Output of a DFT surrogate (not first-principles results):

At the ML-r2SCAN+rVV10 level, TlSbTe2 (11-20) [R-3m] deposited on GeS (100) [Pnma] (remark: this method failed a lab check) shows a work of separation per unit area of 0.3 J/m^2. At the ML-r2SCAN+rVV10 level, 1L-SnO supported on 1T-TaSe2 shows a W_ad (unrelaxed) of 0.2 J/m^2.